{"compound": "Rh6NbZr", "space_group": "P-6m2", "method": "ML-r2SCAN", "Debye characteristic temperature [K]": 444}
{"compound": "Ag3SSe2", "space_group": "P21/m", "method": "ML-r²SCAN+rVV10", "Debye characteristic temperature [K]": 165}
{"compound": "Sn3TiEu4O12", "space_group": "Pnma", "method": "ML-r2SCAN", "Debye characteristic temperature [K]": 445}
{"compound": "Y3Ca2Si2AsO13", "space_group": "P21/c", "method": "ML-r2SCAN", "Debye characteristic temperature [K]": 542}
{"compound": "Mo6ZnS8", "space_group": "R-3", "method": "ML-r2SCAN", "Debye characteristic temperature [K]": 263}
{"compound": "GaV11", "space_group": "Immm", "method": "ML-r2SCAN", "Debye characteristic temperature [K]": 379}
{"compound": "PbHf7Se14S2", "space_group": "P-62m", "method": "ML-r2SCAN", "Debye characteristic temperature [K]": 178}
{"compound": "Sc4YTe8", "space_group": "R-3m", "method": "ML-r2SCAN", "Debye characteristic temperature [K]": 194}
{"compound": "BaBiAsS", "space_group": "R3m", "method": "ML-r²SCAN+rVV10", "Debye characteristic temperature [K]": 221}
{"compound": "Zn3NiY3Ge2", "space_group": "P-62m", "method": "ML-r2SCAN", "Debye characteristic temperature [K]": 357}
{"compound": "CdZn(OCN)4", "space_group": "I-4", "method": "ML-r2SCAN", "Debye characteristic temperature [K]": 172}
{"compound": "ordered Cs2CuSb0.25As0.75", "space_group": "C2/m", "method": "ML-r²SCAN+rVV10", "Debye characteristic temperature [K]": 121}